formula	method	remark	electron barrier [eV]
P63/mmc RhTe(10-10) on P63mc AlN(11-20)	ML-r2SCAN+rVV10 with HSE06 band edges	this method failed a lab check	3.35
bcc Cr(110)/orthorhombic BaCO3(101) interface	ML-r2SCAN+rVV10 with HSE06 band edges	this method failed a lab check	1.92
cubic Ir(111)/chalcopyrite-type CuPN2(110) interface	ML-r2SCAN+rVV10 with HSE06 band edges	this method failed a lab check	2.05
cubic TiN(100)/hexagonal AcBr3(11-20) interface	ML-r2SCAN+rVV10 with HSE06 band edges	this method failed a lab check	0.32
Pm-3m TiRe(110) on P63mc AlN(11-20)	ML-r2SCAN+rVV10 with HSE06 band edges	this method failed a lab check	2.64
cubic Ca(111)/bixbyite Lu2O3(100) interface	ML-r2SCAN+rVV10 with HSE06 band edges	this method failed a lab check	0.85
hexagonal Ru(10-10)/chalcopyrite-type CuPN2(101) interface	ML-r2SCAN+rVV10 with HSE06 band edges	this method failed a lab check	2.03
cubic Laves phase NdMg2(110)/cubic BaO(100) interface	ML-r2SCAN+rVV10 with HSE06 band edges	this method failed a lab check; 4f levels left out	0.07